Values estimated by a neural network for materials that may not exist

ML-DFT-r2SCAN predicts that Cu2RhSi (Cmcm) has an interband ε2 (1.5 eV) of 22.